## RbF(100) grown on BiGaO<sub>3</sub>(001)
ML-r2SCAN+rVV10 results
remark: this method failed a lab check
work of separation: 0.44 J/m²